{"formula": "TcFe2B", "sg": "Cmcm", "xc": "ML-PBEsol + spin-orbit coupling", "bulk resistivity at room temperature [μΩ cm]": 73}
{"formula": "Sr21Mg4Al4Au7", "sg": "P2/m", "xc": "ML-DFT (r2SCAN)", "bulk resistivity at room temperature [μΩ cm]": 118}
{"formula": "hexagonal Zn3Ga3Al", "sg": "P6_3/m", "xc": "ML-DFT (r2SCAN)", "bulk resistivity at room temperature [μΩ cm]": 7.7}
{"formula": "orthorhombic Ta3Nb2B6", "sg": "Amm2", "xc": "ML-DFT-PBEsol", "bulk resistivity at room temperature [μΩ cm]": 9.8}
{"formula": "ThPd2B2C", "sg": "P4/mmm", "xc": "ML-PBEsol + spin-orbit coupling", "bulk resistivity at room temperature [μΩ cm]": 26.4}
{"formula": "Nb3Si2Ag3SnS12", "sg": "Pm", "xc": "ML-DFT (r2SCAN)", "bulk resistivity at room temperature [μΩ cm]": 129}
{"formula": "hexagonal Cr5CuBi3", "sg": "P6_3/mcm", "xc": "ML-PBEsol + spin-orbit coupling", "bulk resistivity at room temperature [μΩ cm]": 89}
{"formula": "orthorhombic BaAg2VS4", "sg": "I222", "xc": "ML-DFT (r2SCAN)", "bulk resistivity at room temperature [μΩ cm]": 122}
{"formula": "monoclinic La8AgGa2", "sg": "C2/m", "xc": "ML-DFT (r2SCAN)", "bulk resistivity at room temperature [μΩ cm]": 196}
{"formula": "Rh2NbGe", "sg": "Fm-3m", "xc": "ML-DFT-PBEsol", "bulk resistivity at room temperature [μΩ cm]": 154}
{"formula": "orthorhombic Mg14GaSi", "sg": "Ibam", "xc": "ML-DFT (r2SCAN)", "bulk resistivity at room temperature [μΩ cm]": 14.0}
{"formula": "Nb2N", "sg": "Pnma", "xc": "ML-DFT (r2SCAN)", "bulk resistivity at room temperature [μΩ cm]": 33.4}
{"formula": "Ca5P3", "sg": "P63/mcm", "xc": "ML-DFT (r2SCAN)", "bulk resistivity at room temperature [μΩ cm]": 106}
{"formula": "monoclinic ordered Hf1.5Zr0.5As", "sg": "Pm", "xc": "ML-DFT (r2SCAN)", "bulk resistivity at room temperature [μΩ cm]": 40.0}
{"formula": "tetragonal Y3Fe18Sn6Ge2Pd6", "sg": "I4/mmm", "xc": "ML-DFT (r2SCAN)", "bulk resistivity at room temperature [μΩ cm]": 58}
{"formula": "Y3Mn4Ge4", "sg": "Immm", "xc": "ML-DFT-PBEsol", "bulk resistivity at room temperature [μΩ cm]": 151}